Machine-learning estimates, not calculations

surrogate HSE06 gives the 1NN complex of interstitial N with substitutional Mn on the Sc site in cubic Sc2O3 (remark: shallow levels aren't counted) a position of the +2/+1 level above the VBM of 1.62 eV. ML-predicted HSE06 gives a complex of a Mn atom occupying a Sn site and substitutional Y on the Sn sublattice in α-SnO in P4/nmm (remark: shallow levels aren't counted) a +1/0 thermodynamic level (from VBM) of 0.37 eV. surrogate HSE06 gives an Y atom occupying a Ga site next to a vacancy on the As site in zinc-blende GaAs (remark: shallow levels aren't counted) a +1/-1 ionization level above the VBM of 0.75 eV. ML-estimated HSE06 gives the B_C-In_Si complex in 3C-SiC (remark: shallow levels aren't counted) a 0/-1 level, VBM-referenced of 1.1 eV.